Estimated by a model fitted to DFT

ML-r²SCAN predicts that Sb interstitial migration in tetragonal zirconium(IV) oxide (space group P42/nmc) (3+ charge state) has a migration barrier of 1.87 eV.
ML-HSE predicts that Si_O–Sn_Al in rhombohedral lanthanum aluminium oxide (remark: shallow levels aren't counted) has a (3+/+) thermodynamic transition level above the valence band edge of 2.34 eV.
ML-estimated HSE gives P interstitial migration in germanium (Ge) (1+ charge state) a migration barrier of 0.54 eV.
ML-HSE gives Be on Al's site next to F on O's site in alpha-Al2O3 (space group R-3c) (remark: shallow levels aren't counted) a (0/2-) thermodynamic transition level above the valence band edge of 7.96 eV.
ML-predicted HSE predicts that Ag_Si–Sn_Si in 4H-carborundum (space group P63mc) has a binding energy of the complex (Fermi energy at the conduction band edge, > 0 is attractive) of -0.12 eV.
ML-HSE predicts that La_Mg–Fe_i in magnesium monoxide (MgO) (remark: shallow levels aren't counted) has a (+/0) thermodynamic transition level above the valence band edge of 6.36 eV.
ML-HSE gives V_N–V_N in gallium mononitride (GaN) a binding energy of the complex (V_N[0] + V_N[0] ⇌ (V_N-V_N)[0], > 0 is attractive) of 1.07 eV.
surrogate HSE gives C on Sn's site next to P on O's site in α-SnO (space group P4/nmm) a binding energy of the complex (C_Sn[0] + P_O[-] ⇌ (C_Sn-P_O)[-], > 0 is attractive) of 1.13 eV.
ML-predicted HSE gives Sb_B–H_i in h-boron nitride a binding energy of the complex (Fermi energy at the conduction band edge, > 0 is attractive) of 0.34 eV.
ML-predicted HSE predicts that Mg on Si's site next to interstitial vanadium (V, which isn't a vacancy) in β-Si3N4 (space group P63/m) has a binding energy of the complex (Fermi energy at the conduction band edge, > 0 is attractive) of -0.61 eV.
surrogate HSE predicts that Ag_Hf–S_O in m-hafnium(IV) oxide has a binding energy of the complex (neutral defects, > 0 is attractive) of 4.28 eV.
surrogate r²SCAN gives Al migration by the interstitial mechanism in TiO2 (space group P42/mnm) (rutile, charge +1) a migration barrier of 1.22 eV.
estimated HSE predicts that Ga_Al–Ga_As in aluminium arsenide (AlAs) (remark: shallow levels aren't counted) has a (+/0) thermodynamic transition level above the valence band edge of 0.28 eV.
estimated HSE gives Li_Al–Sr_Al in aluminium nitride (AlN) a binding energy of the complex (Fermi energy at mid-gap, > 0 is attractive) of -0.72 eV.
surrogate r²SCAN gives Cu migration by the vacancy mechanism in BeO (space group P63mc) (wurtzite, on Be's site, paired with a vacancy of Be, charge -2) a migration barrier of 1.87 eV.
surrogate HSE gives As_Si–Cr_i in elemental silicon (Si) (remark: shallow levels aren't counted) a (2+/+) thermodynamic transition level above the valence band edge of 0.61 eV.
ML-estimated HSE gives Re_Si–H_i in sinoite (disilicon dinitride oxide) (remark: shallow levels aren't counted) a (+/0) thermodynamic transition level above the valence band edge of 2.93 eV.
surrogate HSE predicts that Fe_Ga–La_Ga in monoclinic gallium sesquioxide (remark: shallow levels aren't counted) has a (0/-) thermodynamic transition level below the conduction band edge of 0.45 eV.
ML-estimated HSE predicts that As_Te–S_Te in cadmium(II) telluride (CdTe) (remark: shallow levels aren't counted) has a (+/-) thermodynamic transition level above the valence band edge of 0.27 eV.
ML-predicted HSE gives Al_C–Na_i in diamond (carbon) (remark: shallow levels aren't counted) a (+/0) thermodynamic transition level below the conduction band edge of 4.9 eV.
ML-estimated HSE predicts that Fe_Zn–Si_Zn in indium gallium zinc oxide (InGaZnO4) (space group P2/m) (ordered alloy) (remark: shallow levels aren't counted) has a (3+/2+) thermodynamic transition level above the valence band edge of 1.45 eV.
surrogate HSE predicts that Br_Si–Fe_i in zincblende Si0.5Ge0.5 (ordered alloy) (remark: shallow levels aren't counted) has a (2+/+) thermodynamic transition level above the valence band edge of 0.13 eV.
ML-predicted r²SCAN gives C interstitial migration in zinc monoselenide (ZnSe) (neutral charge state) a migration barrier of 0.94 eV.
surrogate HSE gives Y_Zr–Zn_Zr in ordered Hf0.5Zr0.5O2 (space group Pc) (ordered alloy) (remark: shallow levels aren't counted) a (+/0) thermodynamic transition level below the conduction band edge of 4.95 eV.